Values estimated by a neural network for possibly hypothetical materials (not first-principles results):

[ML-hybrid DFT (HSE06)] CsK4ReO6 (C2/m): estimated band gap = 3.7 eV
[ML-hybrid DFT (HSE06)] Y4FeRu3As4O4 (P-42m, tetragonal): estimated band gap = 0.0 eV
[ML-hybrid DFT (HSE06)] CrTe2I (C2/m): estimated band gap = 0.4 eV
[ML-hybrid DFT (HSE06)] Pt2HfO6 (Pnnm): estimated band gap = 2.3 eV
[ML-hybrid DFT (HSE06)] scandium zinc gallium oxide ScZn18Ga9O9 (Fm-3m, cubic): estimated band gap = 0.0 eV
[ML-hybrid DFT (HSE06)] Cr2Te3 (P-1): estimated band gap = 0.0 eV
[ML-hybrid DFT (HSE06)] Ba3Nd7Sc7O24 (I4mm) (remark: 4f levels left out): estimated band gap = 4.8 eV
[ML-hybrid DFT (HSE06)] potassium lithium telluride KLiTe2 (I-42d, tetragonal): estimated band gap = 1.3 eV
[ML-hybrid DFT (HSE06)] Na2SbS (P-3m1, trigonal): estimated band gap = 0.5 eV
[ML-hybrid DFT (HSE06)] KRb3Mg2Si6O16 (R3m, rhombohedral): estimated band gap = 6.2 eV
[ML-hybrid DFT (HSE06)] lithium zinc nitride Li14Zn12N13 (P1, triclinic): estimated band gap = 0.7 eV
[ML-hybrid DFT (HSE06)] MgZn7Fe16F48 (Imm2): estimated band gap = 2.8 eV
[ML-hybrid DFT (HSE06)] Ni2ScNbO6 (R3): estimated band gap = 4.4 eV
[ML-DD-r2SCANH with spin-orbit coupling] potassium magnesium tungsten oxide K4MgW3O12 (P-1, triclinic): estimated band gap = 8.6 eV
[ML-hybrid DFT (HSE06)] LiCo(SO4)2 (C2/m, monoclinic): estimated band gap = 2.2 eV
[an ML model of an optimally tuned hybrid with spin-orbit coupling] AgCSeO3F3 (R-3): estimated band gap = 5.5 eV
[ML-hybrid DFT (HSE06)] Ca2Y2CuAuTe3Se3 (P21/m, monoclinic): estimated band gap = 1.2 eV
[ML-hybrid DFT (HSE06)] C12H16F2O2 (P21/c, monoclinic): estimated band gap = 5.0 eV
[ML-hybrid DFT (HSE06)] Ba2NbO(AsO4)2F (P21, monoclinic): estimated band gap = 5.2 eV
[ML-hybrid DFT (HSE06)] Be6Bi2Sb7P11 (P-1, triclinic): estimated band gap = 0.3 eV
[ML-hybrid DFT (HSE06)] Ba(SH)2·2H2O (C2/m, monoclinic): estimated band gap = 5.0 eV
[ML-hybrid DFT (HSE06)] cesium lithium neodymium fluoride Cs5Li2NdF10 (Pnma, orthorhombic) (remark: 4f levels left out): estimated band gap = 8.2 eV
[ML-hybrid DFT (HSE06)] Rb4Pa3In2Pb3Cl24 (P-1, triclinic): estimated band gap = 2.0 eV
[ML-hybrid DFT (HSE06)] NiFe8Ga7Se8O48 (C2, monoclinic): estimated band gap = 2.5 eV